Calculated results with some random noise added

approximate HSE06 predicts that a complex of substitutional La on the Hf sublattice and Nb in place of one Hf atom in monoclinic HfO2 has a transition level above valence band (+1/0) of 0.76 eV.

approximate HSE06 gives Cl on the C sublattice and an extra O atom between lattice sites on neighbouring sites in 4H-SiC a defect-pair binding energy for Cl_C(0) + O_i(0) → Cl_C–O_i(0) of 2.54 eV.

approximate HSE06 gives a complex of C at a N site and Mg in place of one Si atom in β-Si3N4 (remark: C_N–Mg_Si(+3) can rearrange into a lower defect; C_N–Mg_Si can rearrange into a lower defect) a binding energy (attraction positive) for C_N(+1) + Mg_Si(0) + 2 h⁺ → C_N–Mg_Si(+3) of 1.79 eV.

approximate HSE06 predicts that Sn on Si's site next to Zn on Si's site in diamond cubic Si has a binding energy at E_F = the valence band's top of 0.29 eV.

approximate HSE06 predicts that a complex of substitutional sulfur on the nitrogen sublattice and a F_i interstitial in wurtzite GaN [P63mc] (remark: F_i can rearrange into a lower defect) has a binding energy with pair and constituents neutral of 2.92 eV.

approximate HSE06 gives a nearest-neighbor pair of niobium at a zirconium site and a chlorine atom occupying an oxygen site in monoclinic ZrO2 (remark: the host may rearrange around Cl_O(+3)) a complex binding energy, Cl_O(+3) + Nb_Zr(+1) → Cl_O–Nb_Zr(+4) of -0.73 eV.

approximate HSE06 gives a complex of C at an O site and a Cu atom at an interstitial site in corundum (Al2O3) (remark: the host may rearrange around C_O–Cu_i(+3); a level of C_O–Cu_i may be missing) a binding energy (positive if they attract) (C_O(+2) + Cu_i(+1) → C_O–Cu_i(+3)) of 0.85 eV.

approximate HSE06 gives a nearest-neighbor pair of substitutional tantalum on the hafnium sublattice and a Sr_Hf substitution in Hf0.5Zr0.5O2 in hafnia's polar orthorhombic form, with Hf and Zr in alternate (001) planes (remark: some electrons of Sr_Hf–Ta_Hf(-5) may be the host's own; Sr_Hf–Ta_Hf(-5) may not be converged; some electrons of Ta_Hf(-3) may be the host's own) a binding energy associated with Sr_Hf(-2) + Ta_Hf(-3) → Sr_Hf–Ta_Hf(-5) of -0.79 eV.